# A fitted model's guesses for known or invented materials (not first-principles results)

[ML-r2SCAN with HSE06's shift] melt-quenched amorphous Ga14Ge9Te77 (at.%) (remark: a learned potential made the glass; this method failed a lab check): predicted Eg (Tauc) = 0.64 eV